SnIr6Ga5 (space group Immm) by ML-r²SCAN -> net magnetization 0.057 T
UYRb2Te4 (space group P2/m) by ML-r²SCAN+rVV10 -> valence-band separation E_v1 − E_v2 within the VBM spin channel 0.017 eV
BaGe2P2 (space group P42mc) by ML-r²SCAN -> predicted smallest direct band-gap energy E_g,dir 1.05 eV
P-6m2 WN(10-10) on I-42d CuGaS2(101) by ML-r²SCAN+rVV10 -> minimum distance across the interface d_min 2.02 Å
YMoSi3 (space group P21/m), neutral Y vacancy, Y-rich by ML-r²SCAN -> total moment difference (final − initial) 0.00 μ_B
BaOF (space group C2/m), (110) surface, from the bulk band edges by ML-r²SCAN -> electron affinity 0.46 eV
W2Pd24V4Mn3 (space group Pmmn) by ML-r²SCAN -> formation energy per atom including spin-orbit coupling -0.27 eV/atom
RbC3NbO9 (space group C2/c) by ML-r²SCAN -> IR intensity of the most intense mode 5463 km/mol
Au2Pd5Zr (space group Fmmm) by ML-r²SCAN -> density of electronic states at ε_F 0.295 per eV per atom
LiIn5Se8 (space group F-43m) by ML-r²SCAN+rVV10 shifted to the HSE06 gap -> ν_d 9.7
Cd4Te2SeO (space group I-42m) by ML-r²SCAN -> volume per atom 28.1 A^3/atom
Pm-3m ThRh3(100) on P212121 Sb2O5(110) by ML-r²SCAN+rVV10 with HSE06 band edges (remark: this method failed a lab check) -> p-type SBH 3.29 eV